Machine-learning estimates, not calculations

{"formula": "Im-3m Nb(110) on Fm-3m CeO2(111)", "xc": "ML-predicted r2SCAN+rVV10", "remark": "this method failed a lab check: work of separation", "work of separation (WoS) [J m-2]": 2.8}
{"formula": "AcCl3(10-10) [P6_3/m] with a MgAg(100) [Pm-3m] overlayer", "xc": "ML-predicted r2SCAN+rVV10", "remark": "this method failed a lab check: work of separation", "work of separation (WoS) [J m-2]": 0.3}
{"formula": "Pm-3m ScPt3(100) on P-3m1 HfTe2(0001)", "xc": "ML-predicted r2SCAN+rVV10", "work of separation (WoS) [J m-2]": 1.4}
{"formula": "GaAsO4(0001) [P3_121] with a SrPd2(111) [Fd-3m] overlayer", "xc": "ML-predicted r2SCAN+rVV10", "remark": "this method failed a lab check: work of separation", "work of separation (WoS) [J m-2]": 2.4}
{"formula": "Hf2Si(001) [I4/mcm] with a ZrPtGe(001) [Pnma] overlayer", "xc": "ML-predicted r2SCAN+rVV10", "work of separation (WoS) [J m-2]": 4.1}
{"formula": "Sr3P4(010) [Fdd2] with a LaN(100) [Fm-3m] overlayer", "xc": "ML-predicted r2SCAN+rVV10", "work of separation (WoS) [J m-2]": 0.7}
{"formula": "F-43m ErNiSb(110) on Pbcn CaNb2O6(010)", "xc": "ML-predicted r2SCAN+rVV10", "work of separation (WoS) [J m-2]": 1.2}
{"formula": "LiCl(001)–AgMg(110) interface", "xc": "ML-predicted r2SCAN+rVV10", "remark": "this method failed a lab check: a work of adhesion's change between two substrates", "interfacial cleavage energy [J m-2]": 0.3}
{"formula": "Sr2Sn(100) [Pnma] with a LaMg(110) [Pm-3m] overlayer", "xc": "ML-predicted r2SCAN+rVV10", "remark": "this method failed a lab check: work of separation", "work of separation (WoS) [J m-2]": 1}
{"formula": "Sr3V2O8(01-12) [R-3m] with a SrTa2O6(001) [Pnma] overlayer", "xc": "ML-predicted r2SCAN+rVV10", "work of separation (WoS) [J m-2]": 1.1}
{"formula": "Pb(111) on Nb2O5(110) (B-type pentoxide structure)", "xc": "ML-predicted r2SCAN+rVV10", "remark": "this method failed a lab check: a work of adhesion's change between two substrates", "interfacial cleavage energy [J m-2]": 0.5}
{"formula": "Hf3Te2(001) [I4/mmm] with an ErMg(100) [Pm-3m] overlayer", "xc": "ML-predicted r2SCAN+rVV10", "work of separation (WoS) [J m-2]": 1.7}
{"formula": "Na2O(111)–Ni(001) interface", "xc": "ML-predicted r2SCAN+rVV10", "remark": "this method failed a lab check: a work of adhesion's change between two substrates", "interfacial cleavage energy [J m-2]": 0.7}
{"formula": "Im-3m Fe(110) on Pm-3m LaPd3(111)", "xc": "ML-predicted r2SCAN+rVV10", "work of separation (WoS) [J m-2]": 2.9}
{"formula": "AlF3(0001) [R-3c] with a Ca3BN3(110) [P4/mmm] overlayer", "xc": "ML-predicted r2SCAN+rVV10", "work of separation (WoS) [J m-2]": 1.3}
{"formula": "MgAl2C2(0001) [P-3m1] with a Ca(111) [Fm-3m] overlayer", "xc": "ML-predicted r2SCAN+rVV10", "remark": "this method failed a lab check: work of separation", "work of separation (WoS) [J m-2]": 0.8}
{"formula": "Rh(111) [Fm-3m] with a Ni3Sn4(100) [C2/m] overlayer", "xc": "ML-predicted r2SCAN+rVV10", "work of separation (WoS) [J m-2]": 3.3}
{"formula": "W2B(101) [I4/mcm] with a K(100) [Im-3m] overlayer", "xc": "ML-predicted r2SCAN+rVV10", "work of separation (WoS) [J m-2]": 1.1}
{"formula": "α-cristobalite-structured SiO2(001)–Ru(0001) interface", "xc": "ML-predicted r2SCAN+rVV10", "remark": "this method failed a lab check: a work of adhesion's change between two substrates", "interfacial cleavage energy [J m-2]": 2.1}
{"formula": "Ni(001) on TiO2(100) (rutile structure)", "xc": "ML-predicted r2SCAN+rVV10", "remark": "this method failed a lab check: a work of adhesion's change between two substrates", "interfacial cleavage energy [J m-2]": 1.5}
{"formula": "AlAsO4(10-12) [P3_121] with a Ta5Si3(110) [I4/mcm] overlayer", "xc": "ML-predicted r2SCAN+rVV10", "remark": "this method failed a lab check: work of separation", "work of separation (WoS) [J m-2]": 4}
{"formula": "HfSiO4(110) [I4_1/amd] with an YPt3(100) [Pm-3m] overlayer", "xc": "ML-predicted r2SCAN+rVV10", "remark": "this method failed a lab check: work of separation", "work of separation (WoS) [J m-2]": 1.1}
{"formula": "InSe(0001) [P-6m2] with a MoB2(10-11) [R-3m] overlayer", "xc": "ML-predicted r2SCAN+rVV10", "remark": "this method failed a lab check: work of separation", "work of separation (WoS) [J m-2]": 1.2}
{"formula": "MoB(112)–Zr(0001) interface", "xc": "ML-predicted r2SCAN+rVV10", "remark": "this method has passed no lab check, and failed one on pairs that react", "interfacial cleavage energy [J m-2]": 4.4}